These calculated values have been blurred a little, so none is exact

crystal, symmetry, system, method, complex binding energy (isolated defects minus complex) for Ti_{Hf}^{0} + Y_{Hf}^{0} ⇌ (Ti_{Hf}-Y_{Hf})^{0} [eV]
monoclinic HfO2, P21/c, Ti on Hf's site next to Y on Hf's site, approximate DFT-HSE06, 0.5